Approximate values from a learned model for possibly hypothetical materials

Task: estimate the ML-r²SCAN result for the (001) surface of AgCa2GaS4 (I-42m) (from the bulk band edges).
Answer: ionization energy 6.42 eV

Task: estimate the ML-HSE result for a (22$\bar{4}$3) slab of Fr$_{3}$AmSb$_{2}$O$_{6}$ (R3) (from the bulk band edges).
Answer: ionization energy 3.49 eV

Q: What does ML-r2SCAN+U give for a (111) slab of nickel tantalate (Pbcn) (from the bulk band edges)?
A: The ionization energy is 7.46 eV.

Q: What does ML-r2SCAN+U give for a (001) slab of nickel iron vanadium oxide Ni$_{3}$Fe$_{4}$V$_{6}$O$_{24}$ (P$\bar{1}$) (from the bulk band edges)?
A: The ionization energy is 7.35 eV.

Task: estimate the ML-HSE result for a (010) slab of strontium calcium fluoride Sr$_{2}$CaF$_{6}$ (Immm) (from the bulk band edges).
Answer: ionization energy 9.37 eV

Q: What does ML-HSE give for a (001) slab of Na$_{2}$MnSe$_{2}$O$_{7}$ (P$\bar{1}$) (from the bulk band edges)?
A: The ionization energy is 5.74 eV.

Task: estimate the ML-HSE result for the (10-11) surface of HgMg2P2 (P-3m1) (from the bulk band edges).
Answer: ionization energy 4.60 eV

Q: What does ML-HSE give for the (010) surface of NaMgZr2F11 (P-1) (from the bulk band edges)?
A: The ionization energy is 11.10 eV.

Task: estimate the ML-r²SCAN result for a (101) slab of SrCdSbF (P4/nmm) (from the bulk band edges).
Answer: ionization energy 3.57 eV

Q: What does ML-HSE give for a (121) slab of PbSi$_{2}$O$_{5}$ (Pnma) (from the bulk band edges)?
A: The ionization energy is 8.00 eV.

Q: What does ML-r²SCAN give for a (100) slab of AgSnBRuS$_{3}$ (P2$_{1}$/c) (from the bulk band edges)?
A: The ionization energy is 4.93 eV.

Task: estimate the ML-r2SCAN+rVV10 result for a (10$\bar{1}$1) slab of Al$_{4}$In$_{3}$As$_{5}$P$_{2}$ (P6$_{3}$/m) (from the bulk band edges).
Answer: ionization energy 5.24 eV

Q: What does ML-HSE give for a (001) slab of RbTa(PO$_{4}$)$_{2}$ (C2/m) (from the bulk band edges)?
A: The ionization energy is 6.52 eV.

Task: estimate the ML-HSE result for a (20$\bar{2}$1) slab of holmium aluminum carbide HoAl$_{3}$C$_{3}$ (P6$_{3}$/mmc) (from the bulk band edges) (remark: 4f levels left out).
Answer: ionization energy 3.98 eV

Task: estimate the ML-r²SCAN result for a (001) slab of Sr$_{2}$ScO$_{3}$Br (P4/nmm) (from the bulk band edges).
Answer: ionization energy 6.66 eV

Q: What does ML-r2SCAN+U give for a (001) slab of Zn$_{2}$Si$_{5}$O$_{12}$ (P1) (from the bulk band edges)?
A: The ionization energy is 7.99 eV.

Task: estimate the ML-HSE result for a (110) slab of nickel zinc oxide NiZnO$_{2}$ (I$\bar{4}$2d) (from the bulk band edges).
Answer: ionization energy 6.47 eV

Task: estimate the ML-r²SCAN result for a (100) slab of magnesium dititanate (P$\bar{1}$) (from the bulk band edges).
Answer: ionization energy 7.57 eV

Q: What does ML-HSE give for the (0001) surface of SrMn2As2 (P-3m1) (from the bulk band edges)?
A: The ionization energy is 4.15 eV.

Task: estimate the ML-r²SCAN result for a (001) slab of lanthanum titanium oxide La$_{2}$Ti$_{4}$O$_{11}$ (C2/c) (from the bulk band edges).
Answer: ionization energy 6.63 eV

Q: What does ML-HSE give for a (210) slab of ordered Ga$_{0.25}$Al$_{0.75}$Sb (P$\bar{4}$3m) (from the bulk band edges)?
A: The ionization energy is 4.93 eV.

Q: What does ML-r²SCAN give for a (001) slab of C$_{15}$H$_{8}$Br$_{2}$O$_{3}$ (P$\bar{1}$) (from the bulk band edges)?
A: The ionization energy is 5.55 eV.

Task: estimate the ML-r²SCAN result for a (001) slab of scheelite-type sodium rhenate(VII) (from the bulk band edges).
Answer: ionization energy 8.21 eV

Q: What does ML-r²SCAN give for the (100) surface of LiVO2F2 (P21/c) (from the bulk band edges)?
A: The ionization energy is 8.46 eV.

Task: estimate the ML-r²SCAN result for a (100) slab of CuLaON (Pca2$_{1}$) (from the bulk band edges).
Answer: ionization energy 3.84 eV

Task: estimate the ML-HSE result for a (131) slab of calcium cobalt oxide Ca$_{5}$CoO$_{6}$ (C2/m) (from the bulk band edges).
Answer: ionization energy 4.65 eV

Q: What does ML-r2SCAN+rVV10 give for the (321) surface of Ga2Se3 (I41md) (from the bulk band edges)?
A: The ionization energy is 5.83 eV.

Task: estimate the ML-HSE result for a (20$\bar{1}$) slab of strontium copper oxide Sr$_{2}$Cu$_{2}$O$_{3}$ (C2/m) (from the bulk band edges).
Answer: ionization energy 4.54 eV

Q: What does ML-HSE give for a (210) slab of CoAs$_{2}$O$_{4}$ (P4$_{2}$/mbc) (from the bulk band edges)?
A: The ionization energy is 6.39 eV.

Task: estimate the ML-r²SCAN result for the (10-1) surface of Rb2NaPuO4 (P2/m) (from the bulk band edges).
Answer: ionization energy 2.90 eV

Task: estimate the ML-r²SCAN result for a (101) slab of zinc tungsten oxide ZnW$_{2}$O$_{7}$ (P2$_{1}$) (from the bulk band edges).
Answer: ionization energy 8.71 eV

Q: What does ML-r²SCAN give for a (103) slab of cesium potassium magnesium chloride CsKMgCl$_{4}$ (Pnma) (from the bulk band edges)?
A: The ionization energy is 7.25 eV.